# Learned estimates of DFT results for materials that may not exist (not calculations)

ML-r2SCAN+U run on Y2CeMnO6 (P21/c) finished: hole effective mass m_p* = 4.6 mₑ